Calculated results with some random noise added

Task: estimate the approximate HSE06 result for the In-Li pair (In_Hf–Li_i) in monoclinic hafnium oxide in #14.
Answer: pair binding energy (positive = bound) for neutral defects 5.49 eV

Q: What does approximate HSE06 give for Zn on Al's site next to interstitial Cu in α-Al2O3 in R-3c (remark: Zn_Al–Cu_i can rearrange into a lower defect)?
A: The pair binding energy (positive = bound) for Zn_Al⁻¹ + Cu_i⁺² -> (Zn_Al-Cu_i)⁺¹ is 1.15 eV.